Machine-learning estimates, not calculations

Within ML-r2SCAN+rVV10, a film of orthorhombic LaRh(001) on tetragonal CoPt(001) is found to have a work of separation of 3.5 J/m².
Within ML-r2SCAN+rVV10, a film of cubic BaMoO3(110) on fcc Au(111) is found to have a work of separation of 1.02 J/m².
Within ML-r2SCAN+rVV10, a film of rhombohedral Bi3Se4(0001) on orthorhombic Cd2GeAs4(100) (remark: this method failed a lab check: work of separation) is found to have a work of separation of 0.32 J/m².
a film of B2 TbMg(111) on tetragonal Mn3Ga(001) was studied in ML-r2SCAN+rVV10, where its work of separation equals 2.39 J/m².
Pm-3m YbHg(110) on I4/mmm TiAl3(101) was studied in ML-r2SCAN+rVV10, where its work of separation equals 2.31 J/m².
a film of hexagonal Sc5Si3(10-10) on hexagonal CaP(10-10) was studied in ML-r2SCAN+rVV10 (remark: this method failed a lab check: work of separation), where its work of separation equals 2.39 J/m².
a film of Hf(0001) on YPO4(100) was studied in ML-r2SCAN+rVV10 (remark: this method failed a lab check: a work of adhesion's change between two substrates), where its work of separation equals 1.48 J/m².
a film of WC-type MoP(10-10) on monoclinic HfZrO4(001) [ferroelectric hafnia (100)] was studied in ML-r2SCAN+rVV10 (remark: this method failed a lab check: work of separation), where its work of separation equals 0.91 J/m².